Rough figures, taken from calculations and perturbed at random.

The ΔE_seg (deepest site) obtained with approximate DFT-r2SCAN for silver containing dissolved zirconium at 700 kelvin is -0.20 eV.
The approximate DFT-r2SCAN ΔE_seg (deepest site) for aluminum containing dissolved yttrium at 600 kelvin is about -0.95 eV.
In the approximate DFT-r2SCAN description of Cd in Au at 850 K, the ΔE_seg (deepest site) is -0.15 eV.
For Pt in Ni at 550 K, the ΔE_seg (deepest site) at the approximate DFT-r2SCAN level of theory is -0.46 eV.
Based on approximate DFT-r2SCAN, the ΔE_seg (deepest site) for copper containing dissolved manganese at 900 kelvin is estimated at about -0.5 eV.
As for nickel containing dissolved rhodium at 850 kelvin, the ΔE_seg (deepest site) with approximate DFT-r2SCAN comes out at 0.02 eV.
Note that the approximate DFT-r2SCAN ΔE_seg (deepest site) for tantalum containing dissolved beryllium at 650 kelvin is -2.69 eV.
